Machine-learning estimates for materials that may not exist (not calculations)

[ML-r2SCAN meta-GGA] ZnGa2CuF10 in P4mm, no. 99: high-frequency dielectric constant = 2.4
[ML-r2SCAN meta-GGA] CaPb(PO4)2 in C2/m, no. 12: high-frequency dielectric constant = 3.3
[ML-HSE06 hybrid DFT] Na2Si2S5 in C2: high-frequency dielectric constant = 3.9
[ML-r2SCAN and r2SCAN+rVV10] Sn(SeCN)F in Pnma, no. 62: high-frequency dielectric constant = 4.3
[ML-HSE06 hybrid DFT] Ba9Zr8SnO27 in P-31m, no. 162: high-frequency dielectric constant = 4.2
[ML-HSE06 hybrid DFT] YAu2SiS4 in I222, no. 23: high-frequency dielectric constant = 6.9
[ML-HSE06 hybrid DFT] TlTeF5 in Pnma, no. 62: high-frequency dielectric constant = 2.6
[ML-r2SCAN meta-GGA] Rb5Gd2Sc3O10 in P2/c, no. 13: ion-clamped dielectric constant (r²SCAN) = 3.7
[ML-HSE06 hybrid DFT] Tm2GeTe4 in P2/c, no. 13: high-frequency dielectric constant = 11
[ML-r2SCAN meta-GGA] Na5RbO4 in Fddd: ion-clamped dielectric constant (r²SCAN) = 2.8
[ML-r2SCAN meta-GGA] Ca2BeSe3 in Cc, no. 9: ion-clamped dielectric constant (r²SCAN) = 4.9
[ML-HSE06 hybrid DFT] Ba3SrLiAs3 in Cm: high-frequency dielectric constant = 7.8
[ML-r2SCAN meta-GGA] LiCl (lithium chloride) in P63mc, no. 186: ion-clamped dielectric constant (r²SCAN) = 2.4
[ML-r2SCAN meta-GGA] RbSrLuTeO6 in F-43m, no. 216: high-frequency dielectric constant = 3.7
[ML-HSE06 hybrid DFT] CuSr5O6 in C2/m: high-frequency dielectric constant = 3.7
[ML-r2SCAN meta-GGA] NaZn2GaS4 in P-3, no. 147: high-frequency dielectric constant = 4.8
[ML-HSE06 hybrid DFT] Ba3Ti4SnF24 in Cc, no. 9: high-frequency dielectric constant = 2.5
[ML-r2SCAN meta-GGA] Ta3Zn2Cd8Cu3Te16 in P-1, no. 2: ion-clamped dielectric constant (r²SCAN) = 9
[ML-HSE06 hybrid DFT] V2P2O9F2 in C2/c, no. 15: high-frequency dielectric constant = 3.7
[ML-r2SCAN meta-GGA] FrRbS in Pnma: ion-clamped dielectric constant (r²SCAN) = 3.7
[ML-HSE06 hybrid DFT] AgGa3P2Te2 in P-1, no. 2: high-frequency dielectric constant = 10
[ML-PBEsol+U] Li2EuGeO4 in P3121, no. 152: high-frequency dielectric constant = 3.8
[ML-r2SCAN and r2SCAN+rVV10] Bi4Te3Se3 in Cm, no. 8: high-frequency dielectric constant = 20
[ML-HSE06 hybrid DFT] Ba3NbF10 in Cmcm, no. 63: high-frequency dielectric constant = 2.4